## Ru6 Ta1 Ti5 (No. 71)
ML-r2SCAN results
reflectivity at 633 nm: 57.5 %

## Sc8P3NSe4 (R-3m)
ML-r2SCAN results
reflectivity at 633 nm: 25.6 %